These calculated values have been blurred a little, so none is exact

Within approximate hybrid DFT (HSE06), C on O's site next to F on O's site in monoclinic HfO2 (space group P21/c) is found to have an E_b for neutral pair from neutral constituents (positive means attraction) of 3.12 eV.